Machine-learning estimates for materials that may not exist (not calculations)

ML-DFT (r2SCAN) run on Cu2GaO7SmSr2 in Ima2, (010) slab finished: surface energy σ = 1.19 J/m²
ML-DFT (r2SCAN) run on iron arsenide in P6_3/mmc, (11-22) slab finished: surface energy σ = 1.02 J/m²
ML-DFT (r2SCAN) run on BiO12P3Sr3 in Cc, (010) slab finished: surface energy σ = 0.74 J/m²
ML-DFT (r2SCAN) run on AgY3 in Pnma, (021) slab finished: surface energy σ = 1.13 J/m²
ML-DFT (r2SCAN) run on B2Hf4Te in P6_3/mmc, (11-20) slab finished: surface energy σ = 1.70 J/m²
ML-DFT (r2SCAN) run on LaMg2 in Fd-3m, (331) slab finished: surface energy σ = 0.89 J/m²
ML-r2SCAN+rVV10 run on RbYI4 in C2/c, (22-1) surface finished: surface energy σ = 0.18 J/m²
ML-DFT (r2SCAN) run on MoSn2 in I4/mmm, (001) slab finished: surface energy σ = 0.80 J/m²
ML-DFT (r2SCAN) run on BaCd(O2)2 in P4/mmm, (001) surface finished: surface energy σ = 0.36 J/m²
ML-r2SCAN+rVV10 run on Au2Mg3Pt in P4/mmm, (110) slab finished: surface energy σ = 1.24 J/m²
ML-DFT (r2SCAN) run on BaClMgSb in P4/nmm, (103) slab finished: surface energy σ = 0.43 J/m²
ML-DFT (r2SCAN) run on BCdGaO4 in Ccc2, (010) slab finished: surface energy σ = 0.65 J/m²
ML-r2SCAN+rVV10 run on C3Cu3RuSe16Zn in R-3, (01-12) slab finished: surface energy σ = 0.33 J/m²
ML-r2SCAN+rVV10 run on As15Ga15MnTe in P2/c, (11-1) slab finished: surface energy σ = 0.74 J/m²
ML-DFT (r2SCAN) run on B3N9Ni3Sm3Th8 in P4/mmm, (113) slab finished: surface energy σ = 1.40 J/m²
ML-DFT (r2SCAN) run on Ba2CuGe4Mn3 in P-4m2, (001) slab finished: surface energy σ = 0.83 J/m²
ML-DFT (r2SCAN) run on Ge6Ir4Rh2Ta3Zn3 in P1, (010) slab finished: surface energy σ = 1.58 J/m²
ML-r2SCAN+rVV10 run on AuNdSb2 in P4/nmm, (101) slab finished: surface energy σ = 0.93 J/m²
ML-r2SCAN+rVV10 run on Ba2Na3S6U in C2/m, (10-1) slab finished: surface energy σ = 0.46 J/m²
ML-DFT (r2SCAN) run on Ti6Mn7Be in R-3, (0001) surface finished: surface energy σ = 2.10 J/m²
ML-r2SCAN+rVV10 run on Bi4Rb2Sb2Se12Tl in P-1, (012) slab finished: surface energy σ = 0.30 J/m²
ML-DFT (r2SCAN) run on PbSn2O6 in P321, (10-10) surface finished: surface energy σ = 1.42 J/m²
ML-DFT (r2SCAN) run on CuH13Mn2Sc5 in P321, (10-12) slab finished: surface energy σ = 1.12 J/m²
ML-DFT (r2SCAN) run on CCa2F2N2 in P-3m1, (0001) slab finished: surface energy σ = 0.50 J/m²
ML-DFT (r2SCAN) run on Sr6ScAl(BO3)6 in R-3, (11-20) surface finished: surface energy σ = 1.02 J/m²
ML-DFT (r2SCAN) run on MgSc3Te6 in C2/m, (310) slab finished: surface energy σ = 0.34 J/m²
ML-r2SCAN+rVV10 run on BiPd5Se2 in I4/mmm, (001) slab finished: surface energy σ = 0.22 J/m²
ML-DFT-LDA run on HfIr2Ru in P4/mmm, (110) slab finished: surface energy σ = 3.05 J/m²
ML-DFT (r2SCAN) run on CoTi2V2 in I4/mmm, (114) slab finished: surface energy σ = 2.40 J/m²
ML-r2SCAN+rVV10 run on Mo2RhS4 in Imma, (101) slab finished: surface energy σ = 0.95 J/m²
ML-DFT (r2SCAN) run on Nb9S3Sb2Te3 in P1, (001) slab finished: surface energy σ = 0.52 J/m²
ML-DFT (r2SCAN) run on K2PdS8Se4Si5 in I4/mcm, (411) slab finished: surface energy σ = 0.11 J/m²